Estimated by a model fitted to DFT

Formula  Symmetry  Case  Functional  Remark  Result
wurtzite ZnO  -  +2 state of Te in interstitial configuration  surrogate r2SCAN  -  migration barrier 0.76 eV
zircon-type ZrSiO4  -  complex of a vacancy on the Zr site and a Cu atom at an interstitial site  ML-predicted HSE06  shallow levels aren't counted  0/-1 charge-state transition energy above the VBM 1.54 eV
polar orthorhombic HfO2  Pca21  Se on O's site next to interstitial O  ML-HSE06  shallow levels aren't counted  E(-2/-4) − E_VBM 5.94 eV
α-Al2O3  R-3c  Nb_Al-O_i complex  surrogate HSE06  -  binding energy (positive if they attract) (Nb_Al(0) + O_i(-2) → Nb_Al–O_i(-2)) 1.06 eV
ZnTe  -  diffusing Ru interstitials [+1], zinc-blende  ML-HSE06  -  activation energy for migration 0.7 eV
β-Ga2O3  C2/m  complex of one C atom in place of a host O atom and substitutional Sr on the Ga site at nearest-neighbour separation  estimated HSE06  shallow levels aren't counted  ε(+1/0) − E_V 2.94 eV
wurtzite AlN  -  As on N's site next to S on N's site  ML-predicted HSE06  shallow levels aren't counted  thermodynamic charge transition level (+2/+1) from the valence band 0.98 eV
crystalline InGaZnO4, with Ga and Zn ordered in rows  -  nearest-neighbor pair of a Be atom at an interstitial site and Ge replacing a Ga atom  ML-predicted HSE06  -  pair binding energy at total charge +3 -0.73 eV
diamond cubic Si  Fd-3m  Au_Si-Cl_i complex  ML-estimated HSE06  -  binding energy (positive if they attract) (Au_Si(+1) + Cl_i(+1) → Au_Si–Cl_i(+2)) 0.67 eV
germanium  -  nearest-neighbour pair of substitutional Co on the Ge site and Al occupying one Ge site  ML-HSE06  -  pair binding energy for a Fermi level at the conduction band's bottom -0.18 eV
Si2N2O  Cmc21  P_Si substitution next to S replacing an O atom  ML-predicted HSE06  shallow levels aren't counted  charge transition level (-1/-3) below the conduction band minimum 0.62 eV
anatase TiO2  -  Mg_Ti substitutional defect in the first coordination shell of one Li atom in place of a host Ti atom  ML-HSE06  shallow levels aren't counted  -1/-2 level relative to the VBM 1.45 eV
wurtzite GaN  -  1NN complex of one N atom in an interstitial position with Sn occupying one Ga site  surrogate HSE06  -  fixed-charge binding energy for Sn_Ga(+1) + N_i(0) → Sn_Ga–N_i(+1) -0.13 eV
W  Im-3m  F hopping via vacancies, bcc, on W's site, paired with a vacancy of W  surrogate r2SCAN  -  rate-limiting migration barrier 1.63 eV
hexagonal La2O3  -  complex of Na at a La site and interstitial N  ML-estimated HSE06  -  binding energy for E_F pinned at the conduction band's bottom -0.06 eV
zinc-blende SiGe  -  1NN complex of one Se atom in place of a host Ge atom with the O_i defect, an ordered alloy  estimated HSE06  shallow levels aren't counted  energy of the +1/0 transition below the conduction band bottom 0.4 eV
diamond  -  Sn on C's site next to interstitial Cl  ML-predicted HSE06  -  binding energy in the neutral charge state 0.48 eV
zinc-blende GaSb  F-43m  Na on Ga's site next to Na on Ga's site  ML-estimated HSE06  -  binding energy (positive if they attract) (Fermi level at the conduction band's bottom) -0.84 eV
zinc-blende GaAs  -  complex of La on the Ga sublattice and a single F atom replacing As at nearest-neighbour separation  ML-predicted HSE06  -  binding energy (positive if they attract) (F_As(0) + La_Ga(0) → F_As–La_Ga(0)) 1.33 eV
cubic In2O3  -  nearest-neighbour configuration of the In vacancy and Sb at a site normally held by In  ML-predicted HSE06  -  complex binding energy for total charge +2 0.77 eV
alpha-quartz GeO2  P3121  substitutional Zn on the Ge sublattice beside a N atom occupying an O site  ML-estimated HSE06  -  stabilization energy of the pair in N_O(0) + Zn_Ge(-1) → N_O–Zn_Ge(-1) 1.43 eV
monoclinic ZrO2  -  Nb_Zr-W_Zr complex  surrogate HSE06  -  binding energy (positive if they attract) (Fermi level at the conduction band's bottom) -0.08 eV
rutile SnO2  P42/mnm  interstitial fluorine beside zinc on the tin site  estimated HSE06  -  binding energy in the neutral charge state 0.91 eV
zinc-blende InP  F-43m  B on In's site next to interstitial Na  ML-HSE06  -  binding energy of the +1 complex 0.01 eV